Surrogate-model predictions

zinc-blende GaAs, substitutional In on the Ga site with I substituting for As as its nearest neighbour by ML-estimated HSE06 (remark: shallow levels aren't counted) → transition level below conduction band (+2/0) 0.14 eV
silicon, Ru atom occupying a Si site beside a Ge_Si substitution by ML-HSE06 (remark: shallow levels aren't counted) → energy of the +2/+1 transition below the conduction band bottom 0.64 eV
rhombohedral LaAlO3 (R-3c), Mg at an Al site paired with a C_i interstitial by surrogate HSE06 (remark: shallow levels aren't counted) → charge transition level (0/-1) below the conduction band minimum 2.14 eV
beta-Ga2O3 (C2/m), complex of substitutional F on the O site and Se on the O sublattice at nearest-neighbour separation by ML-predicted HSE06 (remark: shallow levels aren't counted) → depth of the +3/+1 level below the CBM 3.09 eV
monoclinic ZrO2 (P21/c), Cd_Zr substitution next to Se in place of one O atom by ML-estimated HSE06 (remark: shallow levels aren't counted) → ε(+2/0) measured down from the conduction band edge 3.66 eV
hafnon, HfSiO4, I on O's site next to Sb on Hf's site by ML-HSE06 (remark: shallow levels aren't counted) → +2/0 transition level relative to the CBM (downward) 3.47 eV
rutile SnO2 (P42/mnm), B_Sn-S_O complex by ML-estimated HSE06 (remark: shallow levels aren't counted) → ε(+3/+1) measured down from the conduction band edge 1.26 eV
rutile GeO2 (P42/mnm), Sn at a Ge site beside C at a Ge site by estimated HSE06 (remark: shallow levels aren't counted) → transition level below conduction band (+1/0) 3.44 eV